A fitted model's guesses for real and hypothetical materials:

With ML-DFT-r2SCAN, we obtain for amorphous 69.3SiO₂–24.2Al₂O₃–6.5Y₂O₃ (mol%) (remark: a learned potential made the glass) an ε(0) of 6.33. Calculations on amorphous 41.8In₂O₃–29.8ZnO–28.4GeO₂ (mol%) with ML-DFT-r2SCAN (remark: a learned potential made the glass) yield an ε(0) of 14.2. Calculations on amorphous Sn₂₀As₉Se₇₁ with ML-DFT-r2SCAN (remark: a learned potential made the glass) yield an ε(0) of 12.7. Calculations on amorphous 46TeO₂–46SiO₂–8TiO₂ (mol%) with ML-DFT-r2SCAN (remark: a learned potential made the glass) yield an ε(0) of 10.7. Calculations on amorphous 70.1SiO₂–18.8B₂O₃–7.8K₂O–3.2Li₂O (mol%) with ML-DFT-r2SCAN (remark: a learned potential made the glass) yield an ε(0) of 4.64. Calculations on amorphous Cu94Ge6 oxide with ML-DFT-r2SCAN (remark: a learned potential made the glass) yield an ε(0) of 13.1. Calculations on amorphous Ge₃₉Ga₁₈Se₄₃ with ML-DFT-r2SCAN (remark: a learned potential made the glass) yield an ε(0) of 18.5. With ML-DFT-r2SCAN, we obtain for amorphous 85.9TiO₂–9.4SiO₂–4.7Bi₂O₃ (mol%) (remark: a learned potential made the glass) an ε(0) of 27.3. With ML-DFT-r2SCAN, we obtain for amorphous Ge36S19Se32Te13 (remark: a learned potential made the glass) an ε(0) of 11.2. Calculations on amorphous Lu59Al41 oxide with ML-DFT-r2SCAN (remark: a learned potential made the glass) yield an ε(0) of 12.5. Calculations on amorphous Zr88Zn12 oxide with ML-DFT-r2SCAN (remark: a learned potential made the glass) yield an ε(0) of 23.5. Calculations on amorphous Si₀.₇₃B₀.₂₇O₀.₅₄₁N₀.₈₈₃ with ML-DFT-r2SCAN (remark: a learned potential made the glass) yield an ε(0) of 6.13. Calculations on amorphous Ba74Ge26 oxide with ML-DFT-r2SCAN (remark: a learned potential made the glass) yield an ε(0) of 15.2. Calculations on amorphous B₆₃Ni₂₂La₁₅ (ρ = 2.564 g/cm³) with ML-DFT-r2SCAN (remark: a learned potential made the glass) yield an ε(0) of 17.1. Calculations on amorphous La76Hf15Zr9 oxide with ML-DFT-r2SCAN (remark: a learned potential made the glass) yield an ε(0) of 25.6. Calculations on amorphous Si₆₄H₂₀C₁₆ (ρ = 1.996 g/cm³) with ML-DFT-r2SCAN (remark: a learned potential made the glass) yield an ε(0) of 12.7. With ML-DFT-r2SCAN, we obtain for amorphous 50SiO₂–20.8B₂O₃–18.1Li₂O–11.1TiO₂ (mol%) (remark: a learned potential made the glass) an ε(0) of 5.67. Calculations on amorphous 65.5SnO₂–17In₂O₃–17.5MgO (mol%) with ML-DFT-r2SCAN (remark: a learned potential made the glass) yield an ε(0) of 14.7. Calculations on amorphous 68ZrO₂–21.6TeO₂–7.2HfO₂–3.1Nb₂O₅ (mol%) with ML-DFT-r2SCAN (remark: a learned potential made the glass) yield an ε(0) of 21.2. Calculations on amorphous 69ZrO₂–21TiO₂–10SiO₂ (mol%) with ML-DFT-r2SCAN (remark: a learned potential made the glass) yield an ε(0) of 21.8. Calculations on amorphous In₃₅Ga₂₀Ge₁₁Se₃₄ with ML-DFT-r2SCAN (remark: a learned potential made the glass) yield an ε(0) of 24.2. Calculations on amorphous Mo74Al26 oxynitride with 22% N with ML-DFT-r2SCAN (remark: a learned potential made the glass) yield an ε(0) of 15.2. With ML-DFT-r2SCAN, we obtain for amorphous 80HfO₂–20SiO₂ (mol%) (remark: a learned potential made the glass) an ε(0) of 15.1. Calculations on amorphous 29.9Al₂O₃–58.4HfO₂–11.7TiO₂ (mol%) with ML-DFT-r2SCAN (remark: a learned potential made the glass) yield an ε(0) of 14.8. Calculations on amorphous 71TiO₂–29Sc₂O₃ (mol%) with ML-DFT-r2SCAN (remark: a learned potential made the glass) yield an ε(0) of 26.3. With ML-DFT-r2SCAN, we obtain for amorphous 73.9Al₂O₃–15.7GeO₂–10.4CaO (mol%) (remark: a learned potential made the glass) an ε(0) of 9.0. With ML-DFT-r2SCAN, we obtain for amorphous 69.2SnO₂–22.7HfO₂–8.1Ga₂O₃ (mol%) (remark: a learned potential made the glass) an ε(0) of 15.0. Calculations on amorphous Ir51Mg49 oxynitride with 17% N with ML-DFT-r2SCAN (remark: a learned potential made the glass) yield an ε(0) of 14.5. With ML-DFT-r2SCAN, we obtain for amorphous Ge₃₈Sb₁₆As₂₀Si₂₆ (remark: a learned potential made the glass) an ε(0) of 21.4. With ML-DFT-r2SCAN, we obtain for amorphous Zr76Ti18P6 oxide (remark: a learned potential made the glass) an ε(0) of 22.6. With ML-DFT-r2SCAN, we obtain for amorphous Sb49Ag25Te26 (remark: a learned potential made the glass) an ε(0) of 38.0. With ML-DFT-r2SCAN, we obtain for amorphous 36.2In₂O₃–42GeO₂–8.7Al₂O₃–13ZnO (mol%) (remark: a learned potential made the glass) an ε(0) of 12.7.